Predictions of a model fitted to DFT for real and hypothetical materials:

Crystal	Space group	Functional	Remark	Result
trigonal Cu₂Mg₂Ca₃P₄(0001)	P3̄m1	ML-r2SCAN	-	specific surface energy 0.73 J/m²
In₀.₁₂₅Ga₀.₈₇₅As/Ge₀.₈₇₅Sn₀.₁₂₅ heterostructure, pseudomorphic on GaAs(001)	-	ML-HSE06 + spin-orbit coupling	this method failed a lab check	conduction band lineup (Ge₀.₈₇₅Sn₀.₁₂₅ measured from In₀.₁₂₅Ga₀.₈₇₅As) 0.02 eV